Neural-network predictions for possibly hypothetical materials:

* monoclinic MnIn7W12O48 (space group C2/m): ML-DFT-r2SCAN volume 14.3 Å3/atom
* Mg(0001)/V-terminated VB2(0001) (aluminium diboride type): ML-r2SCAN+rVV10 (remark: this method failed a lab check) equilibrium wetting angle θeq 0 deg
* trigonal Na3CdZn2F9 (space group P-3m1): ML-r2SCAN shifted to the HSE06 gap threshold energy for direct absorption of 1 per micrometer 7.03 eV
* trigonal Zr7Zn4Au13 (space group P-3): ML-DFT-r2SCAN C44 41.1 GPa
* monoclinic Y2Ni6AlSi (space group C2/m): ML-DFT-r2SCAN ε″(633 nm) 18.9
* Na2Se(110) [Fm-3m]/Bi2SiO5(100) [Cmc21] heterostructure: ML-r2SCAN+rVV10 with HSE06 band edges conduction band discontinuity ΔEc (positive if higher in Na2Se) 0.36 eV
* monoclinic Ba3SrZr4N8 (space group P21/c): ML-DFT-r2SCAN C33 191 GPa
* rhombohedral MgAlCd2Mo2Pt2Cl4 (space group R3m): ML-r2SCAN+rVV10 density 6.49 g/cm3
* B13H14O5 (space group P21): ML-r2SCAN+SOC VB spin splitting 0.01 meV
* tetragonal Pd2NbGa (space group P4/mmm): ML-DFT-r2SCAN C12 120 GPa
* hexagonal YAl3C3 (space group P63/mmc): ML-r2SCAN+SOC k-linear conduction-band spin-splitting coefficient 0.0000 eV Å
* Be7SiAs8Se7S15 (space group P-1): ML-r2SCAN+rVV10 phonon free energy Fph(1000 K) -317 meV/atom
* BiZrTaO6 (space group P42nm): ML-r2SCAN+U and HSE06 band center of the strongest IR absorption 276 cm⁻¹
* Ba3Y2Pt4Zn2 (space group P-3m1): ML-r2SCAN+rVV10 N(EF) 0.522 per eV per atom
* C18H12ClSb2O2Sn (space group P-1): ML-r2SCAN+SOC r2SCAN band gap with spin-orbit coupling 2.52 eV
* orthorhombic Cu3NiO6 (space group Ibca): ML-r2SCAN+U absolute spin polarisation at the Fermi level 51.4 %